Estimated by a model fitted to DFT

crystal & theory & remark & W_sep [J/m2] \\
\hline
C-terminated W2C(110) (ζ-Fe2N type) covered by Zn(0001) & estimated r²SCAN+rVV10 & this method has passed no lab check, and failed one on pairs that react & 2 \\